formula & space group & system & theory & remark & result \\
\hline
interface between TiZn2 and GaN(10-10) & - & - & ML-r2SCAN with HSE06 band edges & this method failed a lab check & Schottky barrier to the conduction band 0.6 eV \\
MgBaTe2 & Pmc21 & - & ML-r2SCAN+rVV10 & - & modulus of rigidity (G) 14 GPa \\
amorphous La2O3–TiO2 (90.5 mol% La2O3, 9.5 mol% TiO2) & - & - & ML-r2SCAN with HSE06's shift & a learned potential made the glass; this method failed a lab check & estimated optical gap E_opt from Tauc extrapolation 4.8 eV \\
amorphous Si0.69Al0.16Sc0.15O1.3N0.37 & - & - & an ML model of a learned potential & - & mass density ρm 2.7 g/cc \\
Li24OS7F8 & R3 & - & ML-evGW0 & - & estimated band-gap energy 6.7 eV \\
La2Co2Cu5Sn6Pt3 & P2_1/c & - & ML-r2SCAN meta-GGA & - & modulus of rigidity (G) 44 GPa \\
NaSb3O8 & P2_1/c & - & ML-r2SCAN, quasi-harmonic to first order & - & r²SCAN orientation-averaged coefficient of linear thermal expansion at 300 K 6 ppm/K \\
LaTh2CN2 & P-3m1 & (01-11) facet & ML-RPBE & - & nitrogen adsorption energy calculated with the RPBE functional -1.4 eV \\
Ge/GaSb interface on GaSb(001) & - & - & ML-HSE06+SOC & this method failed a lab check & ΔEv (Ge relative to GaSb) 0.2 eV \\
amorphous Ge20Sb16Te57S7 (at.%) & - & - & ML-r2SCAN+D3 & a learned potential made the glass & estimated gap without tail states 1.0 eV \\
MgZnSe2 & Pmn21 & interstitial H, in the growth that favours it most & ML-r2SCAN+rVV10 with HSE06 band edges & further charges may be stable & energy of defect formation with the Fermi level at the gap centre 1.9 eV \\
amorphous Ga59Sc32Y9 oxide & - & - & ML-r2SCAN meta-GGA & a learned potential made the glass & energy of formation -2.8 eV/atom \\